| crystal | space group | theory | remark | result |
|---|---|---|---|---|
| Pt (111) on top of CaTiO₃ (001) | - | ML-r2SCAN+rVV10 | this method failed a lab check | work of interfacial separation per unit area 1.1 J m⁻² |
| largely disordered Cu3Ta on amorphous HfO2 with 7 O/nm² between them | - | ML-r²SCAN | a learned potential made the glass | unrelaxed W_sep 3.5 J m⁻² |
| (10-10) La1 P2 Ru3 surface | P6/mmm, #191 | ML-RPBE | - | hydrogen adsorption energy calculated with the RPBE functional -0.7 eV |
| Al4 Hf3 O12 | P-1, #2 | ML-HSE06 | - | optical permittivity ε_opt 3.7 |
| Al1 F6 Ga1 Zn1 | P312, #149 | ML-HSE06 | - | optical permittivity ε_opt 2.3 |
| Hf2Pt2AlSb | I-42d | ML-r²SCAN | - | shear modulus 72 GPa |
| K1 O2 Yb1 | R-3m, #166 | ML-r2SCAN and HSE06 | - | optical permittivity ε_opt 3.2 |
| As1 Ba6 S1 U2 | P2₁/c, #14 | ML-HSE06 | - | estimated band-gap energy 0.0 eV |